# Approximate values from a learned model for materials that may not exist (not first-principles results)

ML-DFT (PBEsol) run on Sc4SiPS2 in No. 139 finished: formation energy from the elements = -1.6 eV atom⁻¹
ML-DFT (r2SCAN) run on Sr4HfIr2NbO12 in P-1, (112) surface finished: work function = 4.7 eV
ML-r²SCAN+rVV10 run on amorphous Si0.68Sn0.23W0.09Ox (remark: a learned potential made the glass) finished: formation energy = -2.6 eV atom⁻¹
ML-r²SCAN+rVV10 run on C22H16O2 in No. 7 finished: compression modulus = 12 GPa
ML-DFT (r2SCAN) run on Ti3N2(101) surface in No. 70 finished: surface energy per unit area = 2.3 J m-2
ML-DFT (r2SCAN) run on Zr2Ir in I4/mmm, (001) surface finished: surface energy per unit area = 1.8 J m-2
ML-r²SCAN+rVV10 run on InTaO4(11-1)/MgGeAs2(001) interface (remark: this method failed a lab check) finished: work per unit area to separate the interface into two free surfaces = 1.3 J m-2
ML-r²SCAN+rVV10 with HSE06 band edges run on VN(100)/Bi2Te2Se(0001) contact (remark: this method failed a lab check) finished: n-SBH = -1.0 eV